# Predictions of a model fitted to DFT for known or invented materials

Compound  Symmetry  Method  Result
Sc$_2$AlP  Cmcm  ML-r²SCAN  shear modulus G 56 GPa
Nd$_3$Al$_2$Co$_{20}$Sn$_3$Au$_2$  Cmmm  ML-r²SCAN  K$_0$ 133 GPa